Lu17Al6ScO36 (P1) by ML-DFT-r2SCAN => predicted band gap 4.76 eV
SbI2Cl (P1) by ML-r²SCAN+rVV10 => predicted band gap 2.40 eV